Estimates for ideal, clean interfaces

With ML-predicted r2SCAN+rVV10, we obtain for Ti6Ge5(011)/Ta2B(101) an ideal work of separation (W_sep) of 4.22 J/m².

Calculations on Pnma NiSi(001) on P-1 Bi4O7(010) with ML-predicted r2SCAN+rVV10 (remark: this method failed a lab check: work of separation) yield an ideal work of separation (W_sep) of 0.92 J/m².

With ML-predicted r2SCAN+rVV10, we obtain for Fd-3m LaPt2(111) on Fm-3m ZrO2(111) (remark: this method failed a lab check: work of separation) an ideal work of separation (W_sep) of 1.67 J/m².

With ML-predicted r2SCAN+rVV10, we obtain for F-43m ScPtSb(110) on Fddd RuAl2(111) an ideal work of separation (W_sep) of 2.06 J/m².

Calculations on P63/mcm Ta5N6(0001) on Pm-3m YbHg(110) with ML-predicted r2SCAN+rVV10 yield an ideal work of separation (W_sep) of 2.26 J/m².

Calculations on P-3m1 TiTe2(0001) on P63/mmc Ti3Al(0001) with ML-predicted r2SCAN+rVV10 yield an ideal work of separation (W_sep) of 1.7 J/m².

With ML-predicted r2SCAN+rVV10, we obtain for RuAl(111)/VTc(110) an ideal work of separation (W_sep) of 4.99 J/m².

Calculations on the MoN(0001) (δ-MoN structure)–Rh(001) interface with ML-predicted r2SCAN+rVV10 (remark: this method has passed no lab check, and failed one on pairs that react) yield a separation work of 3.88 J/m².

Calculations on Ru(10-10)/SrF2(111) with ML-predicted r2SCAN+rVV10 (remark: this method failed a lab check: work of separation) yield an ideal work of separation (W_sep) of 0.7 J/m².

With ML-predicted r2SCAN+rVV10, we obtain for NbAu2(10-10)/NbSe3(001) an ideal work of separation (W_sep) of 2.58 J/m².

With ML-predicted r2SCAN+rVV10, we obtain for Mo2B(001)/Nb3Sn(100) an ideal work of separation (W_sep) of 4.83 J/m².

With ML-predicted r2SCAN+rVV10, we obtain for NbIr3(100)/ErMg(110) an ideal work of separation (W_sep) of 4.55 J/m².

With ML-predicted r2SCAN+rVV10, we obtain for ZnAs(010)/Ba3V2O8(01-12) an ideal work of separation (W_sep) of 0.68 J/m².

Calculations on Pm-3m KZnF3(100) on I-42d AgAlS2(101) with ML-predicted r2SCAN+rVV10 yield an ideal work of separation (W_sep) of 1.2 J/m².

With ML-predicted r2SCAN+rVV10, we obtain for ZnAl2S4(100)/ferroelectric orthorhombic HfO2(100) an ideal work of separation (W_sep) of 1.24 J/m².

With ML-predicted r2SCAN+rVV10, we obtain for P6222 NbGe2(0001) on P63mc CdSe(0001)A (remark: this method failed a lab check: work of separation) an ideal work of separation (W_sep) of 1.12 J/m².

With ML-predicted r2SCAN+rVV10, we obtain for MgPd(100)/tetragonal HfO2(001) (remark: this method failed a lab check: work of separation) an ideal work of separation (W_sep) of 1.42 J/m².

With ML-predicted r2SCAN+rVV10, we obtain for CuS(0001)/MoP(10-11) an ideal work of separation (W_sep) of 2.24 J/m².

With ML-predicted r2SCAN+rVV10, we obtain for Pbam Ru5Si3(010) on Pnma NiGe(001) an ideal work of separation (W_sep) of 3.06 J/m².

With ML-predicted r2SCAN+rVV10, we obtain for Im-3m Cr(110) on P-3m1 CaI2(0001) (remark: this method failed a lab check: work of separation) an ideal work of separation (W_sep) of 0.26 J/m².

With ML-predicted r2SCAN+rVV10, we obtain for I4/m Nb4N5(100) on Pnnm CaBr2(010) (remark: this method failed a lab check: work of separation) an ideal work of separation (W_sep) of 1.21 J/m².

With ML-predicted r2SCAN+rVV10, we obtain for WB(001)/cubic GeTe(100) (remark: this method failed a lab check: work of separation) an ideal work of separation (W_sep) of 1.72 J/m².

With ML-predicted r2SCAN+rVV10, we obtain for AlInP2(112) [zincblende (110)]/Li2Te(110) an ideal work of separation (W_sep) of 0.47 J/m².

Calculations on cubic C(110)/Na3OCl(110) with ML-predicted r2SCAN+rVV10 yield an ideal work of separation (W_sep) of 0.63 J/m².

With ML-predicted r2SCAN+rVV10, we obtain for the NiSi(011) (MnP structure)–Mo(110) interface (remark: this method has passed no lab check, and failed one on pairs that react) a separation work of 4.01 J/m².

Calculations on Ta2GaC(0001)/ZrCl2(0001) with ML-predicted r2SCAN+rVV10 (remark: this method failed a lab check: work of separation) yield an ideal work of separation (W_sep) of 0.35 J/m².

With ML-predicted r2SCAN+rVV10, we obtain for Pnnm PtGe2(010) on P21/m Ir4Si5(001) an ideal work of separation (W_sep) of 2.78 J/m².

Calculations on BaS3(101)/CaS(100) with ML-predicted r2SCAN+rVV10 yield an ideal work of separation (W_sep) of 0.36 J/m².

With ML-predicted r2SCAN+rVV10, we obtain for TiTc(111)/DyH2(111) an ideal work of separation (W_sep) of 2.73 J/m².

With ML-predicted r2SCAN+rVV10, we obtain for LaOF(100)/cubic ZrO2(110) an ideal work of separation (W_sep) of 1.41 J/m².

With ML-predicted r2SCAN+rVV10, we obtain for Pd2Ge(10-10)/RuB2(001) an ideal work of separation (W_sep) of 3.61 J/m².

Calculations on I4/m Nb5Te4(100) on Pnma GeS(001) with ML-predicted r2SCAN+rVV10 (remark: this method failed a lab check: work of separation) yield an ideal work of separation (W_sep) of 0.77 J/m².